| formula | space group | case | theory | remark | result |
|---|---|---|---|---|---|
| orthorhombic LiAlSnS4 | Imma | migration of the aluminum vacancy, ion charge: 2, path: the easiest | ML-HSE06 on a learned potential's paths | - | barrier height for migration 1.09 eV |
| tetragonal Nb7Si2NiPd5 | P-4m2 | - | ML-r2SCAN | - | resistivity ρ at 300 K 71 uOhm cm |
| triclinic C17H15BrO2S | P-1 | - | ML-HSE06 | - | predicted electronic band gap 3.91 eV |
| rhombohedral MgZn3TeP3S12 | R-3 | - | ML-HSEsol | without LO-TO splitting | highest Γ-point phonon frequency 588 cm⁻¹ |
| orthorhombic SrZn4Sn2(041) slab | Cmmm | - | ML-r2SCAN | - | electron work function 3.77 eV |
| monoclinic ZrPdCu2 | P21/m | - | ML-r2SCAN | - | heat of formation -0.37 eV atom⁻¹ |
| monoclinic PdMnPtO6 | C2/c | - | ML-HSE06 | - | predicted electronic band gap 1.08 eV |
| a-SiO2/(Cs,Tc)Ox/a-HfO2 (Cs:Tc = 75:25 in the interlayer) | - | - | ML-r2SCAN | a learned potential made the glass; this method failed a lab check; the HfO2 is largely crystalline | Vth shift -1.576 V |
| Mg | Fm-3m | (210) surface | ML-r2SCAN | - | surface energy 0.79 J m-2 |
| zirconium-molybdenum-iron-phosphorus amorphous alloy (33 at.% Zr, 29 at.% Mo, 25 at.% Fe and 13 at.% P) | - | - | ML-r2SCAN | a learned potential made the glass; the modulus is about 15% above a fully relaxed glass's | E-modulus 123 GPa |
| monoclinic NdAlCl6 | C2/c | - | ML-r2SCAN | - | conduction-band effective mass 4.0 m_0 |
| 1L-GaSe in contact with Co(0001) | - | - | ML-r²SCAN+rVV10 | - | unrelaxed work of adhesion 0.81 J m-2 |
| tetragonal MgNi5O8 | I-4m2 | - | ML-r²SCAN+U | - | heat of formation -1.29 eV atom⁻¹ |
| VSi2 on 3C-SiC(110) | - | - | ML-r2SCAN | - | energy per unit interface area 2.85 J m-2 |
| tetragonal MnGeTeO6 | P42nm | temp. 300 K | ML-r²SCAN+U | - | monoisotopic lattice thermal conductivity 18.1 W m⁻¹ K⁻¹ |
| F-43m ZnSe(110) on P42/nmc HfO2(100), fit 3 | - | - | ML-r²SCAN+rVV10 | this method failed a lab check | interface separation energy 0.82 J m-2 |
| Cu3Au-type Ni3In(111) slab | - | - | ML-r2SCAN | - | meta-GGA (r2SCAN) adsorption energy for *N -0.24 eV |
| tetragonal NaLuF4 | P4/nbm | - | ML-r²SCAN and HSE06 | - | optical dielectric constant 2.16 |
| triclinic Gd7ZnCl12 | P1 | - | ML-r²SCAN+rVV10 | - | shear modulus G 15.9 GPa |
| monoclinic InAlSnF6 | Cm | - | ML-r²SCAN and r²SCAN+rVV10 | - | static dielectric constant 18.4 |
| Y2RuTe2 | P-3m1 | (0001) surface | ML-r²SCAN+rVV10 | - | electron work function 5.49 eV |
| Sc4FeAg3 | P4/mmm | - | ML-r2SCAN | - | plasma energy ħω_p 4.51 eV |
| monoclinic KEuAsSe3(100) slab | P21/c | - | ML-r²SCAN+rVV10 | - | ionization potential 2.54 eV |
| Rb2WO2F4 | Ama2 | - | ML-r2SCAN | - | optical dielectric constant 2.35 |
| Ba-doped hcp-Co at 500 K | - | - | ML-r2SCAN | - | grain boundary segregation free energy -2.07 eV |
| NaSH | P21/m | (001) surface | ML-r2SCAN | - | ionization potential 5.19 eV |
| Fm-3m BaSe(100)/R-3m Bi2Se3(0001) junction | - | - | ML-r²SCAN+rVV10 with HSE06 band edges | - | valence band offset of BaSe with respect to Bi2Se3 0.59 eV |
| RhLa2 | P-3m1 | (0001) surface | ML-RPBE | - | Ead of N using RPBE -1.18 eV |
| P213 PtAl(110) on R-3m Bi2Te2S(0001) | - | - | ML-r²SCAN+rVV10 with HSE06 band edges | this method failed a lab check | n-type Schottky barrier -0.66 eV |
| tetragonal LaGa8Ag3Au | P4/mmm | - | ML-r2SCAN | - | plasma energy ħω_p 5.23 eV |
| tetragonal LiSi3BWO11 | P-4 | - | ML-r2SCAN | - | conduction-band effective mass 5.1 m_0 |
| monoclinic La2Ga3BO9 | P21/c | - | ML-HSE06 | - | predicted electronic band gap 5.50 eV |